Task: estimate the ML-r²SCAN+rVV10 result for MgHg4S5 in I-4m2 (remark: without LO-TO splitting).
Answer: top zone-centre optical mode 351 cm⁻¹

Q: What does ML-r²SCAN give for GaAm3O6 in Cmc21 (at 300 K)?
A: The lattice thermal conductivity without isotope scattering is 4.1 W m-1 K-1.